These calculated values have been blurred a little, so none is exact

## 2H-tungsten diselenide, H–Cl defect pair (Hᵢ–Cl_Se)
approximate HSE06 results
association energy for Cl_Se⁺ + Hᵢ⁰ -> (Cl_Se-Hᵢ)⁺ (isolated defects minus complex): -0.09 eV

## monoclinic zirconia (P2₁/c), F–Cl defect pair (F_O–Cl_O)
approximate HSE06 results
transition level ε(+/2+) measured from the VBM: 4.55 eV

## alumina (C2/m), S interstitial migration, θ-phase, 2- charge state
approximate HSE06 results
energy barrier for migration along [0 1 0]: 1.75 eV

## 4H-silicon carbide (P6₃mc), O–C defect pair (Oᵢ–C_Si)
approximate HSE06 results
remark: C_Si–O_i(+1) can rearrange into a lower defect; C_Si–O_i can rearrange into a lower defect
association energy for C_Si⁰ + Oᵢ⁺ -> (C_Si-Oᵢ)⁺ (isolated defects minus complex): 1.57 eV